ML-r²SCAN+rVV10 gives orthorhombic Mo2C(010) on trigonal CaZn2P2(0001) a d_min (film–substrate) of 2.05 angstrom.